Estimated by a model fitted to DFT

We ran estimated r2SCAN+rVV10 on Hf(0001) on Fe2P-type Pd2Si(0001) (remark: this method has passed no lab check, and failed one on pairs that react) and found that its interfacial work of separation is 4 J/m².

When I4/mmm Th2N2Te(101) on I222 Ag2BaSnS4(010) is calculated with estimated r2SCAN+rVV10, the interfacial work of separation is 0.63 J/m².

When tetragonal NbP(101) deposited on cubic ScSe(100) is calculated with estimated r2SCAN+rVV10, the interfacial work of separation is 2.12 J/m².

When cubic MgPd(100) deposited on rhombohedral BaNiF6(10-10) is calculated with estimated r2SCAN+rVV10 (remark: this method failed a lab check: work of separation), the interfacial work of separation is 4.28 J/m².

We ran estimated r2SCAN+rVV10 on CsCl-type TiTc(110) deposited on hexagonal K3Bi(10-10) (remark: this method failed a lab check: work of separation) and found that its interfacial work of separation is 0.85 J/m².

When I-43d Cu15Si4(110) on Im-3m Nb(110) is calculated with estimated r2SCAN+rVV10, the interfacial work of separation is 3.66 J/m².

When cubic TiIr3(100) deposited on cubic V3Sb(100) is calculated with estimated r2SCAN+rVV10, the interfacial work of separation is 5.13 J/m².

When orthorhombic Ir2Si(010) deposited on A15 W(100) is calculated with estimated r2SCAN+rVV10, the interfacial work of separation is 5.73 J/m².

When tetragonal HfSiS(001) deposited on cubic TaIr3(100) is calculated with estimated r2SCAN+rVV10, the interfacial work of separation is 2.3 J/m².

When tetragonal CoPt(101) deposited on orthorhombic ScGe(111) is calculated with estimated r2SCAN+rVV10, the interfacial work of separation is 3.04 J/m².

When face-centered cubic Pb(100) deposited on hexagonal close-packed Lu(0001) is calculated with estimated r2SCAN+rVV10, the interfacial work of separation is 2.13 J/m².

When hexagonal MoTe2(0001) deposited on monoclinic TiS3(10-1) is calculated with estimated r2SCAN+rVV10, the interfacial work of separation is 0.33 J/m².